Learned estimates of DFT results.

crystal, method, remark, unrelaxed work of separation [J/m²]
crystalline Cu3Mg/a-ZrO2 interface, ML-r2SCAN meta-GGA, a learned potential made the glass, 1.85